Estimated by a model fitted to DFT

According to estimated r2SCAN+rVV10, P$\bar{4}$2$_1$m BaTe$_3$(101) on a R$\bar{3}$m RbHoO$_2$(0001) substrate has a work per unit area to separate the interface into two free surfaces of 0.44 J/m².